{"compound": "ruthenium", "space_group": "P6₃/mmc", "system": "dilute solid solution of palladium", "method": "ML-r2SCAN", "ΔH_sol (elemental solute reference) [eV]": 0.72}
{"compound": "NaSe₂Y", "space_group": "R-3m", "system": "(0001) facet", "method": "ML-r2SCAN+rVV10", "E_vac − E_VBM [eV]": 3.45}
{"compound": "CLa₂O", "space_group": "I-42d", "method": "ML-r2SCAN+rVV10", "bulk elastic modulus [GPa]": 85}
{"compound": "N₄Pa₂Sr", "space_group": "Cc", "method": "ML-r2SCAN", "rigidity modulus [GPa]": 61}
{"compound": "monolayer ZrSe2 on TiC(100)", "method": "ML-r2SCAN+rVV10", "unrelaxed work of separation W_sep [J/m^2]": 0.54}
{"compound": "P63/mcm Hf5Ge3(10-10) on Fd-3m La2Zr2O7(110)", "method": "ML-r2SCAN+rVV10 with HSE06 band edges", "remark": "this method failed a lab check", "E_c − E_F at the interface [eV]": 1.26}
{"compound": "C₄H₉NO₃", "space_group": "P2₁2₁2₁", "system": "(021) facet, from the bulk band edges", "method": "ML-HSE06", "E_vac − E_VBM [eV]": 7.10}
{"compound": "LiPd₂Si₂", "space_group": "Pnma", "method": "ML-PBEsol", "bulk elastic modulus [GPa]": 123}